Estimates from a network trained on simulations for known or invented materials (not first-principles results)

According to ML-HSE06, SnHfSe3 (R3m, #160) has a predicted energy band gap of 0.69 eV.
According to ML-HSE06, HgZrPbBaO6 (P4mm, #99) has a predicted energy band gap of 1.91 eV.
At the ML-HSE06 level, GaPO4 (Cmcm, #63) shows a predicted energy band gap of 5.46 eV.
At the ML-HSE06 level, Ge6Se5S (C2/m, #12) shows a predicted energy band gap of 0.23 eV.
At the ML-DD-RSH-CAM with spin-orbit coupling level, Co2Te2O9 (P-4, #81) shows a predicted energy band gap of 4.08 eV.
At the ML-HSE06 level, YMgCl5 (Imm2, #44) shows a predicted energy band gap of 5.56 eV.
According to ML-HSE06, B18H10O4 (P-1, #2) has a predicted energy band gap of 4.56 eV.
At the ML-DD-RSH-CAM with spin-orbit coupling level, AuZr2Li4F16 (I4/mmm, #139) shows a predicted energy band gap of 5.88 eV.
At the ML-HSE06 level, CrSc6Zr6SeO10 (Cmmm, #65) shows a predicted energy band gap of 0.00 eV.
At the ML-GW (G₀W₀@r2SCAN) level, Bi2PdRuTi2 (Cc, #9) shows a predicted energy band gap of 0.66 eV.
At the ML-HSE06 level, Ba5Li32Ta6N16O12 (P21/c) shows a predicted energy band gap of 3.87 eV.
According to ML-HSE06, C16H11BrO2 (P-1, #2) has a predicted energy band gap of 3.29 eV.